# Values estimated by a neural network for materials that may not exist (not simulated directly)

With ML-HSE06, we obtain for Ti4Nd2PbO12 (Amm2, #38) a static dielectric constant of 67.

Calculations on CrMnRb3O8 (R3m, #160) with ML-r2SCAN yield a static dielectric constant of 6.8.

Calculations on K3MoBr6 (P-31c) with ML-r2SCAN+U+rVV10 and HSE06 yield a static dielectric constant of 4.89.

Calculations on GaCuCl4 (Pna2_1, #33) with ML-r2SCAN yield a static dielectric constant of 5.06.